ML-r2SCAN+rVV10 gives Cmcm FeAl6(001) on I4/mcm W2B(101) (remark: this method failed a lab check) an ideal work of separation of 4.50 J/m^2.
ML-r2SCAN+rVV10 predicts that hexagonal CoSn(10-10) covered by hexagonal C(0001) (remark: this method failed a lab check) has an ideal work of separation of 0.39 J/m^2.
ML-r2SCAN+rVV10 gives tetragonal SnO2(100) covered by cubic YB6(110), lattice match 2 (remark: this method failed a lab check) an ideal work of separation of 2.55 J/m^2.
ML-r2SCAN+rVV10 predicts that trigonal Er2O2Se(0001) covered by cubic Ag(100) (remark: this method failed a lab check) has an ideal work of separation of 0.78 J/m^2.
ML-r2SCAN+rVV10 gives Fm-3m TbAs(100) on P42/m La2Pd2O5(110) (remark: this method failed a lab check) an ideal work of separation of 1.25 J/m^2.
ML-r2SCAN+rVV10 gives Pm-3m Rb3AuO(110) on P63/mmc MoTe2(0001) (remark: this method failed a lab check) an ideal work of separation of 0.31 J/m^2.
ML-r2SCAN+rVV10 gives tetragonal SrHCl(001) covered by hexagonal TaB2(0001) (remark: this method failed a lab check) an ideal work of separation of 0.60 J/m^2.
ML-r2SCAN+rVV10 gives P-3m1 Ni2In3(0001) on Ibam Ba2ZnSb2(011) (remark: this method failed a lab check) an ideal work of separation of 1.05 J/m^2.
ML-r2SCAN+rVV10 gives orthorhombic PbZrO3(100) covered by cubic Ir2P(111) (remark: this method failed a lab check) an ideal work of separation of 0.96 J/m^2.
ML-r2SCAN+rVV10 gives Pm-3m K3OI(100) on P-62m TaN(10-11) (remark: this method failed a lab check) an ideal work of separation of 2.00 J/m^2.
ML-r2SCAN+rVV10 predicts that orthorhombic MgB4(101) covered by monoclinic Cu6Sn5(110), lattice match 3 (remark: this method failed a lab check) has an ideal work of separation of 2.07 J/m^2.
ML-r2SCAN+rVV10 gives cubic Ge(100) covered by trigonal ThCu2P2(0001) (remark: this method failed a lab check) an ideal work of separation of 1.31 J/m^2.